K2Li2ThTe3S in C2/m was studied in ML-r2SCAN, where its E_f equals -1.51 eV per atom.
the In0.75Al0.25P0.9375Sb0.0625/ZnxCd1−xS (x = 0.3125) heterojunction grown on InP(110) was studied in ML-HSE06 with spin–orbit coupling (remark: this method failed a lab check), where its barrier height for electrons going from the first layer to the second layer equals -0.38 eV.
N diffusion via vacancies in Y3FeSi9N16 in P-62m (ion charge: -3, path: the easiest) was studied in ML-r2SCAN on a learned potential's paths, where its diffusion energy barrier equals 1.64 eV.
the intermetallic MnAu6Cu(111) surface in Fm-3m was studied in ML-RPBE, where its RPBE ΔE_ads(*H) equals 0.22 eV.
NaSr6Ga2SiS9 in P-42m was studied in ML-r2SCAN, where its predicted E_gap equals 0.00 eV.
Within ML-r2SCAN, melt-quenched amorphous La-Zr-Hf-Ta-O (cation ratio La:Zr:Hf:Ta = 32:27:24:17) (remark: a learned potential made the glass) is found to have a static dielectric constant ε0 of 22.3.
NaTaO3(001) (orthorhombic perovskite type) covered by Ru(0001) was studied in ML-r2SCAN+rVV10 with HSE06 band edges, where its Ec − EF at the interface equals 0.49 eV.
Within ML-r2SCAN, amorphous tungsten-boron (83 at.% W and 17 at.% B) (remark: a learned potential made the glass) is found to have a material density of 16.65 g/cm³.
Bi2Be13Al4Ge2I28 in C2/m was studied in ML-r2SCAN+U, where its E_f equals -0.57 eV per atom.
Within ML-r2SCAN+U, with HSE06's ε∞, NiTeO3 in Pnma is found to have a static k value of 16.2.
AgHgTeI in P212121 was studied in ML-r2SCAN+rVV10, where its bulk modulus B equals 21.0 GPa.
Within ML-HSE06 with spin–orbit coupling, In0.625Al0.3125Ga0.0625As0.75P0.25/Hg0.125Zn0.375Mg0.5Se on InAs(001) (remark: this method failed a lab check) is found to have a barrier height for electrons going from the first layer to the second layer of 0.26 eV.